Machine-learning estimates, not calculations

Compound	Case	Functional	Complex binding energy (positive = bound) for (Te<sub>C</sub>-Li<sub>i</sub>)′ formed from Te<sub>C</sub><sup>×</sup> + Li<sub>i</sub>′ [eV]
4H-SiC	interstitial lithium atom paired with a tellurium atom occupying a carbon lattice site	estimated HSE06 hybrid DFT	0.85